{"compound": "Ti4NbMn4P4", "space_group": "I-4", "method": "ML-r2SCAN meta-GGA", "shear modulus [GPa]": 110}
{"compound": "Cs4TlSbBr12", "space_group": "P4/mmm", "method": "ML-r2SCAN+rVV10", "predicted bandgap [eV]": 0.35}
{"compound": "Sc2TiO5", "space_group": "Cmc21", "system": "neutral Ti vacancy (V_Ti), Ti-rich growth conditions", "method": "ML-r2SCAN meta-GGA", "energy of formation [eV]": 14.67}
{"compound": "glassy Sn–Ge–La–O (21.5 at.% Sn, 7.5 at.% Ge, 5.1 at.% La and 65.8 at.% O)", "method": "ML-r2SCAN+rVV10", "remark": "a learned potential made the glass", "ΔE_form [eV atom⁻¹]": -2.00}
{"compound": "cubic indium phosphide (110) grown on chalcopyrite magnesium germanium arsenide (100), lattice match 3", "method": "ML-r2SCAN+rVV10 with HSE06 band edges", "hole barrier from the film into the substrate [eV]": -0.32}
{"compound": "La6N2Se3S", "space_group": "C2/m", "method": "ML-r2SCAN meta-GGA", "plasma energy ħω_p (r2SCAN) [eV]": 2.74}
{"compound": "amorphous Ni73B27 oxide", "method": "ML-r2SCAN with HSE06's shift", "remark": "a learned potential made the glass; this method failed a lab check", "predicted Tauc gap [eV]": 4.31}
{"compound": "Cd3MgTe4", "space_group": "I-42m", "system": "In-on-Cd substitution (In_Cd), in the growth environment that most promotes this defect", "method": "ML-r2SCAN+rVV10 with HSE06 band edges", "remark": "further charges may be stable", "formation energy ΔEf with the Fermi level at the center of the bandgap [eV]": 0.03}
{"compound": "amorphous Zr40Si37Mg23 oxynitride with 49% N", "method": "ML-r2SCAN+rVV10", "remark": "a learned potential made the glass", "elastic modulus (E) [GPa]": 144}
{"compound": "TbTiTaN4", "space_group": "Pbca", "system": "(211) surface", "method": "ML-r2SCAN meta-GGA", "r²SCAN adsorption energy of O [eV]": -0.15}
{"compound": "LuMnO2(BO3)", "space_group": "P-1", "method": "ML-r2SCAN+U", "hole eff. mass [m_e]": 3.8}
{"compound": "NaZn3GaS5", "space_group": "P213", "method": "ML-r2SCAN+rVV10", "predicted bandgap [eV]": 2.65}
{"compound": "Mg2SnSiN4", "space_group": "I-42m", "system": "at 300 kelvin", "method": "ML-r2SCAN meta-GGA", "isotopically pure lattice thermal conductivity [W/(m K)]": 56}
{"compound": "BaCaTi2O6", "space_group": "P4/mmm", "system": "Ba and Ca on each other's sites, charge: 0", "method": "ML-r2SCAN meta-GGA", "close anti-site pair energy [eV]": 0.09}
{"compound": "Ca3HgZn12Se16", "space_group": "I-4m2", "system": "(100) surface", "method": "ML-r2SCAN meta-GGA", "surface energy σ [J m-2]": 0.41}
{"compound": "F-43m InP(111)B on Fm-3m Cu(111)", "method": "ML-r2SCAN+rVV10", "remark": "this method failed a lab check", "ideal work of separation (W_sep) [J m-2]": 2.08}
{"compound": "Ca6P3N", "space_group": "R-3", "system": "N antisite on the Ca site (N_Ca)", "method": "ML-r2SCAN with HSE06 band edges", "remark": "further charges may be stable", "acceptor ionization energy (0/−) [eV]": 1.23}
{"compound": "TiCu on top of InAlP2 (001)", "method": "ML-r2SCAN with HSE06 band edges", "remark": "this method failed a lab check", "electron Schottky barrier [eV]": 0.96}
{"compound": "Sc6N", "space_group": "P-31m", "method": "ML-r2SCAN meta-GGA", "electrical resistivity at 300 K [micro-ohm cm]": 124}
{"compound": "glassy Ti–Hf–Si–O (18.7 at.% Ti, 13 at.% Hf, 1.7 at.% Si and 66.7 at.% O)", "method": "ML-r2SCAN+rVV10", "remark": "a learned potential made the glass", "ΔE_form [eV atom⁻¹]": -3.45}
{"compound": "Nb2Pt", "space_group": "I4/mmm", "method": "ML-r2SCAN, quasi-harmonic to first order", "r2SCAN-calculated average linear thermal expansivity at T = 300 K [ppm/K]": 7.6}
{"compound": "Ag3CrCl2F6", "space_group": "P-4m2", "method": "ML-HSE06 hybrid DFT", "predicted bandgap [eV]": 0.00}
{"compound": "film of cadmium (0001) on calcium carbonate (10−14) (calcite structure)", "method": "ML-r2SCAN+rVV10", "remark": "this method failed a lab check", "separation work [J m-2]": 0.40}
{"compound": "Li2Se", "space_group": "Fm-3m", "system": "(110) surface, from the bulk band edges", "method": "ML-HSE06 hybrid DFT", "ionization energy [eV]": 5.77}